Machine-learning estimates, not calculations

crystal; method; remark; interface separation energy [J/m2]
Ti(10-10) on Mo(110); surrogate r²SCAN+rVV10; -; 5.6
BaPd(010) on TmNiSb(110); surrogate r²SCAN+rVV10; this method failed a lab check: work of separation; 1.3